1. tetragonal PbClF (001) with a cubic NaCl (100) overlayer: ML-r²SCAN+rVV10 (remark: this method failed a lab check) work of separation 0.4 J/m²